Estimates, from a fitted model

# ML-estimated band gap [electron-volts]; ML-estimated Debye temperature [K]
Na2Pt(ClO3)6 3.38, 240
Cs2Zn3S4 3.98, 230
Nb1 O10 Sb5 [P212121] 2.83, 290
CdScCuS3 (cadmium scandium copper sulfide) 1.97, 280
Ga4SnO7 4.02, 370
CoSb1.97P0.03O4 2.51, 250
Bi2 Cs3 O15 Sc1 Tm6 3.33, 310
NaAlTeW2O10 3.92, 340
Al1 Se6 Ta8 Te8 0.12, 190
Sr2SmInSe5 (strontium samarium indium selenide) 2.28, 220
Li2 O6 S1 Ti1 3.80, 560
PbTe0.55Se0.315O0.035S0.1 0.36, 170
Be0.04HoOPZn0.96 [R-3m] 2.06, 370
InC (indium carbide) 1.20, 330
MnTbTe3 (manganese terbium telluride) 0.27, 190
KAg2Sb0.95Sc0.05S3 2.07, 160
Bi1.72Dy0.2Ru2O6.88 (bismuth dysprosium ruthenium oxide) 0.12, 390
Ga1.31Fe0.69O3 (gallium iron oxide) 2.57, 590
Be0.6Zn0.4O (beryllium zinc oxide) 5.90, 730
Cs0.2Rb1.8NaGdCl6 5.77, 190
Ho2ZnS4 (holmium zinc sulfide) 2.83, 280
Zr0.99Sn0.01O2 (zirconium tin oxide) 5.39, 580
Ni2.88Ba0.12TeO6 2.68, 500
BaMg2S3 (barium magnesium sulfide) 3.93, 350